| crystal | method | remark | electron barrier from the first layer into the second [eV] |
|---|---|---|---|
| SiGe (9.375% Ge)–SiGe (37.5% Ge) heterointerface, coherently strained to (110)-oriented Si0.75Ge0.25 | ML-HSE06+SOC | this method failed a lab check | 0.14 |
| InGaAs (6.25% In)–AlPSb (12.5% Sb) heterointerface, coherently strained to (001)-oriented AlAs | ML-HSE06+SOC | this method failed a lab check | -0.16 |
| InGaAs (87.5% In)–InAlAs (75% In) heterointerface, coherently strained to (001)-oriented GaSb | ML-HSE06+SOC | this method failed a lab check | 0.33 |
| AlAs/In0.75Al0.25As0.75P0.25 on InP(001) | ML-HSE06+SOC | this method failed a lab check | -0.33 |
| GaP0.8125Sb0.1875/GaAs0.6875P0.3125 on GaAs(001) | ML-HSE06+SOC | this method failed a lab check | -0.01 |
| InAlP (12.5% In)–Al0.75Ga0.25As0.75Sb0.25 heterointerface, coherently strained to (001)-oriented ZnSe | ML-HSE06+SOC | this method failed a lab check | 0.36 |
| Al0.1875Ga0.8125As0.375Sb0.625–InP heterointerface, coherently strained to (001)-oriented InP | ML-HSE06+SOC | this method failed a lab check | -0.39 |
| In0.75Al0.25As/In0.1875Al0.8125As0.625Sb0.375 on InP(001) | ML-HSE06+SOC | this method failed a lab check | 0.80 |